# ML estimates for known or invented materials (not first-principles results)

When the GaN(10-10)–Ti3AlC2 interface is calculated with ML-r2SCAN meta-GGA, the interface energy is -1.28 J/m².

When MnGa2S4 in bilayer form is calculated with ML-r2SCAN+rVV10 (remark: this method failed a lab check), the interfacial work of separation is 0.298 J/m².

We ran an ML model of the study of adsorption in HSE06 (starting from r2SCAN's structures) on the (110) VPd2Sn surface (space group Fm-3m) and found that its adsorption energy E_ads of H at the HSE06 level is -0.53 eV.

We ran ML-r2SCAN+rVV10 on MgSnS3 (space group P-421m) and found that its bulk elastic modulus is 34.4 GPa.

When MgCdS2 (space group Cm) (at 300 K) is calculated with ML-r2SCAN+rVV10, the k_L (no isotope scattering) is 7.8 W/mK.

We ran ML-r2SCAN meta-GGA on the 4H-SiC(000-1)–ScAu interface and found that its interface energy is 1.46 J/m².

When C6H4CuN4O2 (space group P21/c) is calculated with ML-r2SCAN+rVV10, the effective mass of holes is 10.1 m_0.

When the (0001) NiSn2Se4F2 surface (space group P-3m1) is calculated with ML-r2SCAN meta-GGA, the valence band maximum below the vacuum level is 6.78 eV.

When a Pb(001)/CaF2(111) (fluorite type) stack is calculated with ML-r2SCAN+rVV10 with HSE06 band edges, the n-type barrier height is 3.69 eV.

We ran ML-r2SCAN with hybrid band edges on the 4H-SiC–amorphous C0.9Hf0.1O2 interface (remark: a learned potential made the glass; this method failed a lab check) and found that its E_c(C0.9Hf0.1O2) - E_c(4H-SiC) is 2.81 eV.

We ran ML-r2SCAN+rVV10 with HSE06 band edges on Fm-3m Co(100) on I-4 Cu2ZnSnS4(100) (remark: this method failed a lab check) and found that its n-type barrier height is 0.70 eV.

We ran ML-r2SCAN+rVV10 on melt-quenched amorphous 45.1SiO2–22B2O3–32.9CaO (mol%) (remark: a learned potential made the glass) and found that its dens. is 2.48 g/cm3.

When F_O in TaOI2 (space group C2/m) is calculated with ML-HSE06 hybrid DFT (remark: further charges may be stable), the (0/1-) acceptor level above the valence band is 1.83 eV.

When neutral Va_P in LaGeP (space group P-3m1) (P-rich) is calculated with ML-r2SCAN meta-GGA, the energy of formation is 1.53 eV.

When Na3Pr2YO6 (space group C2/m) is calculated with ML-HSE06 hybrid DFT (remark: 4f levels left out), the predicted electronic band gap is 5.49 eV.

When melt-quenched amorphous 34.8Bi2O3–24.3Al2O3–14.8La2O3–26.1PbO (mol%) is calculated with ML-r2SCAN+rVV10 (remark: a learned potential made the glass), the dens. is 6.88 g/cm3.